Estimated by a model fitted to DFT

{"formula": "R-3m RbDyS2(10-14)/I-42d ZnSnSb2(110)", "xc": "estimated r2SCAN+rVV10", "work of separation [J/m²]": 0.58}
{"formula": "C2/m Ni3Sn4(001) on P21/c TaON(111)", "xc": "estimated r2SCAN+rVV10", "remark": "this method failed a lab check: work of separation", "work of separation [J/m²]": 1.15}